Estimated by a model fitted to DFT

| formula | method | work per unit area to separate the interface into two free surfaces [J m⁻²] |
|---|---|---|
| cubic LaSe(100)/hexagonal NbSe2(0001) interface | ML-predicted r²SCAN+rVV10 | 1.9 |